These calculated values have been blurred a little, so none is exact.

Turning to the (Y(Ge)–N(O)) defect complex in hexagonal GeO2 (remark: N_O–Y_Ge can rearrange into a lower defect; the host may rearrange around N_O–Y_Ge(+1)), the approximate r²SCAN charge-state transition level (+/0) referenced to the VBM amounts to about 2.2 eV.
If you need the reversible work per unit area to separate the interface into two free surfaces for K(110) deposited on NaF(001) (remark: this method failed a lab check: a work of adhesion's change between two substrates), approximate r2SCAN+rVV10 gives 0.11 J/m².
The approximate r2SCAN+rVV10 result for the work per unit area to separate the interface into two free surfaces of tetragonal MgSiAs2(101) with a cubic TiC(100) overlayer (remark: this method failed a lab check: work of separation) is 0.8 J/m².
For V(Co)-mediated W(Co) diffusion in hexagonal Co (P63/mmc, hcp), we find the approximate r²SCAN diffusion activation energy to be 2.56 eV.
The predicted segregation energy from bulk Si for Ge on (110) Si with Al substitution for either Ge or Si at the interface (sheet concentration of 1.59×10¹⁴ atoms/cm²), using approximate r²SCAN, is -0.65 eV.
Our approximate r2SCAN+rVV10 with HSE06 band edges estimate of the valence band offset Ev(SnSe2) − Ev(KMgF3) for the trigonal SnSe2(0001)/cubic KMgF3(100) interface is about 2.8 eV.
If approximate HSE06 is used for the (Hf(Al)–Ge(Al)) defect complex in alpha-Al2O3 (R-3c), the resulting E_bind (neutral defects, isolated defects minus complex) is about 2.54 eV.
When the (Sr(Hf)–N(O)) defect complex in monoclinic ordered Hf0.5Zr0.5O2 (Pc, ordered alloy structure) (remark: the host may rearrange around N_O–Sr_Hf(+6); N_O–Sr_Hf(+6) may not be converged; the host may rearrange around N_O–Sr_Hf(+3)) is treated with approximate r²SCAN, the charge-state transition level (6+/3+) referenced to the VBM is about -0.26 eV.
If approximate r2SCAN+rVV10 is used for rhombohedral Bi2GeTe4(0001) with a δ-NbN(100) overlayer (remark: this method failed a lab check: work of separation), the resulting work per unit area to separate the interface into two free surfaces is 0.55 J/m².
Approximate r2SCAN (VASP, relaxed) puts the impurity segregation energy from the bulk for an amorphous Ti0.33Si0.67 contact on Si (sample 2) with C at void site 2 of the film, next to 1 Ti and 2 Si atoms at about -1.04 eV.
As for the (N(O)–La(Zr)) defect complex in monoclinic ordered Hf0.5Zr0.5O2 (Pc, ordered alloy structure), the relative energy of the most stable configuration found at 4.18 Å separation (q = -2, closest pair set to zero) with approximate r²SCAN comes out at -0.03 eV.
The interface segregation energy with respect to a bulk-like site in In0.25Ga0.75As that approximate HSE06 assigns to N substituting for As at the In0.25Ga0.75As/GaAs(001) heterointerface (sheet concentration of 1.56×10¹⁴ atoms/cm²) is 0.04 eV.
For the n-type SBH of Ca on top of GaSb(110) (remark: this method failed a lab check: a barrier's change between two contacts on one III–V crystal; this method failed a lab check: a barrier's change between two nitrides or other such compounds on Si or Ge), approximate r2SCAN with HSE06 band edges yields about 0.59 eV.
Turning to a vertical WSTe/MoTeS heterostructure of monolayers (remark: unreliable, as it has next to no gap), the approximate r2SCAN+rVV10 with HSE06 band edges conduction band offset Ec(WSTe) − Ec(MoTeS) amounts to 1.37 eV.
The relative energy of the most stable configuration found at 3.9 Å separation (q = 0, closest pair set to zero) that approximate r²SCAN assigns to the (O(N)–Al(Si)) defect complex in orthorhombic Si2N2O (Cmc21) is about 0.9 eV.
Property: E_bind (neutral defects, isolated defects minus complex); system: the (Mg(Si)–F(O)) defect complex in quartz (SiO2) (P3221) (remark: the host may rearrange around F_O(0); the host may rearrange around Mg_Si(0)); approximate HSE06 value: about 6.9 eV.
Result for the Cr(110)/ZrS2 monolayer contact (remark: the sheet didn't stay whole), approximate r2SCAN+rVV10 level, unrelaxed separation energy per unit area: 3.00 J/m².
With the approximate HSE06 functional, the E_bind (Ge(C)^{0} + S(C)^{0} → (Ge(C)–S(C))^{0}, isolated defects minus complex) for the (S(C)–Ge(C)) defect complex in diamond (C) works out to -0.2 eV.
